At the ML-r2SCAN level, amorphous Hf50Si41C9 oxide (remark: a learned potential made the glass) shows a static dielectric constant of 10. At the ML-r2SCAN level, a-SnAsSbTe (atomic ratio Sn:As:Sb:Te = 16:14:32:38) (remark: a learned potential made the glass) shows a static dielectric constant of 42.